# Neural-network predictions for materials that may not exist (not simulated directly)

When the Ga(010)/FeB-type TiSi(001) interface is calculated with ML-r²SCAN+rVV10 (remark: this method failed a lab check), the interface separation energy is 2.16 J m⁻².